cubic GaLa (space group No. 221)
functional: ML-DFT (r2SCAN)
remark: without LO-TO splitting
highest-frequency Γ mode without LO–TO splitting: 116 cm⁻¹

amorphous boron gallium aluminum oxide (B0.77Ga0.14Al0.09O1.5)
functional: ML-r2SCAN+rVV10
remark: a learned potential made the glass
density ρ: 2.3 g cm⁻³

junction between Si1−xSnx (x = 0.0625) and In0.6875Al0.125Ga0.1875As, strained to Si0.375Ge0.625 (001)
functional: ML-HSE06 with spin–orbit coupling
remark: this method failed a lab check
CBM of In0.6875Al0.125Ga0.1875As relative to Si0.9375Sn0.0625: 0.1 eV

R3m InSe(0001) on Fm-3m YN(100), fit 2
functional: ML-r2SCAN+rVV10 with HSE06 band edges
VBM of InSe relative to YN: -1.1 eV

monoclinic BaMnSe2 (space group No. 14), neutral Se vacancy defect, Se-rich growth conditions
functional: ML-DFT (r2SCAN)
energy of formation: 3.9 eV

interface between In(101) and WC-terminated ζ-Fe2N-structured W2C(110)
functional: ML-r2SCAN+rVV10
remark: this method failed a lab check
W_sep: 2.4 J/m²

tetragonal DyPt2Si2 (space group No. 139)
functional: ML-r2SCAN+rVV10, from the Fermi surface
mean free-carrier plasma frequency ω_pl: 5.4 eV

amorphous HfWOx (Hf:W = 71:29)
functional: ML-DFT (r2SCAN)
remark: a learned potential made the glass
dielectric constant κ (static): 16